# Estimates from a network trained on simulations

Q: What does ML-r2SCAN give for tetragonal SrThCd in #140?
A: The imaginary part of the interband dielectric function at 1 eV is 37.8.

Task: estimate the ML-r2SCAN result for orthorhombic V2NbRu3 in #74.
Answer: imaginary part of the interband dielectric function at 1 eV 45.8

Q: What does ML-r2SCAN give for Li5Ta2CrIn4B6 in P4/mmm?
A: The imaginary part of the interband dielectric function at 1 eV is 29.6.

Task: estimate the ML-r2SCAN result for rhombohedral Zr2(PO4)3 in #167.
Answer: imaginary part of the interband dielectric function at 1 eV 0.65